Estimates for ideal, clean interfaces

| Compound | Functional | Remark | Work of separation W_sep [J/m2] |
|---|---|---|---|
| Pmmn Ag3Sn(021) on P-3m1 SrMg2N2(0001) | ML-predicted r2SCAN+rVV10 | this method failed a lab check: work of separation | 1.11 |
| LaPt2(100)/LaMg(110) interface | ML-predicted r2SCAN+rVV10 | - | 2.42 |
| Fm-3m NbC(100) on Fm-3m InTe(100) | ML-predicted r2SCAN+rVV10 | - | 1.11 |
| Pt(111) on TaN(10−10) (tungsten carbide structure) | ML-predicted r2SCAN+rVV10 | this method has passed no lab check, and failed one on pairs that react | 2.3 |